Values estimated by a neural network for real and hypothetical materials (not simulated directly).

When amorphous Ge41As19S24Te16 is calculated with ML-hybrid DFT (HSE06) (remark: a learned potential made the glass), the estimated electronic band gap ignoring tail states is 1.58 eV.

When amorphous As42Sb20Se38 is calculated with ML-r2SCAN+D3 (remark: a learned potential made the glass), the estimated electronic band gap ignoring tail states is 1.37 eV.

We ran ML-hybrid DFT (HSE06) on amorphous Ge21Sb14Se65 (at.%) (remark: a learned potential made the glass) and found that its estimated electronic band gap ignoring tail states is 2.25 eV.

When amorphous Si77Ti15Al8 oxide is calculated with ML-DFT (r2SCAN) (remark: a learned potential made the glass), the estimated gap with tail states is 3.46 eV.